glassy (Si0.72Ge0.28)O2 was studied in ML-r²SCAN with HSE06's shift (remark: a learned potential made the glass; this method failed a lab check), where its predicted Tauc gap equals 5.99 eV. glassy Nb-Ti-Al-O (cation ratio Nb:Ti:Al = 50:34:16) was studied in ML-r²SCAN with HSE06's shift (remark: a learned potential made the glass; this method failed a lab check), where its predicted Tauc gap equals 4.15 eV. glassy Ba-Zr-Al-La-O (cation ratio Ba:Zr:Al:La = 60:17:15:8) was studied in ML-r²SCAN with HSE06's shift (remark: a learned potential made the glass; this method failed a lab check), where its predicted Tauc gap equals 4.60 eV. Within ML-r²SCAN with HSE06's shift, amorphous Ti41B37Mo22 oxynitride with 38% N (remark: a learned potential made the glass; this method failed a lab check) is found to have a predicted Tauc gap of 3.14 eV. Within ML-r²SCAN with HSE06's shift, glassy Hf-Al-O (cation ratio Hf:Al = 61:39) (remark: a learned potential made the glass; this method failed a lab check) is found to have a predicted Tauc gap of 5.67 eV. Within ML-r²SCAN with HSE06's shift, glassy (Hf0.74Zr0.19Si0.07)O2 (remark: a learned potential made the glass; this method failed a lab check) is found to have a predicted Tauc gap of 5.38 eV. glassy germanium-antimony-selenium (46 at.% Ge, 30 at.% Sb and 24 at.% Se) was studied in ML-r²SCAN with HSE06's shift (remark: a learned potential made the glass; this method failed a lab check), where its predicted Tauc gap equals 0.30 eV. glassy germanium-tellurium-sulfur (42 at.% Ge, 34 at.% Te and 24 at.% S) was studied in ML-r²SCAN with HSE06's shift (remark: a learned potential made the glass; this method failed a lab check), where its predicted Tauc gap equals 0.62 eV.